Estimates, from a fitted model

For each compound: ML-estimated room-temperature thermal conductivity [W m⁻¹ K⁻¹]; ML-estimated Debye temperature Θ_D [kelvins]; ML-estimated enthalpy of formation [eV/atom]; ML-estimated highest zone-center phonon frequency [cm^-1]; ML-estimated bulk modulus K [GPa]
RhSiCu3, 20 358 -0.28 380 170
Cd0.04Mg0.96Te, 4.3 197 -1.05 270 39
K0.3Na0.7SmSe2, 1.9 228 -1.92 180 38
Cu3AsCa0.08Te3.92, 4.4 207 -0.12 210 52
K2Cu4Si4Ni2O15, 3.3 438 -2.09 1000 78
RbAg3I4, 0.20 97.8 -0.67 140 13
BeAl1.98Cr0.02O4, 29 1045 -3.42 900 240
CuCo0.1Sn1.9S4, 1.3 263 -0.49 350 61
Y5KS8, 2.2 299 -2.32 360 61
Ag2CdH4S2O10, 1.1 272 -1.20 2500 44
Pb6Ba7Se14, 0.72 176 -1.45 140 37
TmNiAs, 5.4 319 -1.08 220 110
La0.2Yb0.8VO4, 3.4 414 -3.16 920 130
As0.97Sb0.03, 5.9 266 0.01 260 40
Ag2RbSbS3, 0.30 154 -0.52 350 22
Ho3PO7, 2.0 433 -3.64 1000 150
PdNb2S6 (C2/m), 13 266 -0.89 440 51
Rb4PbCl6, 0.47 147 -1.92 190 14
CrBAs2Se6, 1.3 191 -0.31 660 25
Tl9InTe6 (I4/mcm), 0.39 114 -0.31 140 24
MgAuSb, 5.8 206 -0.43 190 70
Ge3Rh, 10 347 -0.25 260 120
Si0.92Ga0.08, 19 545 -0.01 520 90
Pr0.08Nd0.92GaO3, 4.5 503 -3.07 690 180
CeOEuSe2, 1.6 222 -2.65 350 74
Bi3AsO6 (C2), 1.0 234 -1.30 740 52
Y4GeSe3, 19 305 -1.85 210 75
MgGeP2, 21 400 -0.41 400 71
CsYTe2, 1.4 174 -1.63 160 29
Ta3O, 10 304 -1.03 480 260
PbCoNb (F-43m), 6.7 299 -0.04 240 140
TiAg2Se3, 0.35 169 -0.64 290 50